Estimates from a network trained on simulations (not first-principles results)

Formula & Symmetry & Functional & Remark & Result \\
\hline
amorphous Ge20Se59Ga21 & - & ML-r2SCAN with HSE06's shift & a learned potential made the glass; this method failed a lab check & estimated band gap energy by the Tauc method 1.54 eV \\
SrCuO & P4/nmm & ML-r²SCAN & - & estimated E$_{gap}$ 0.00 eV \\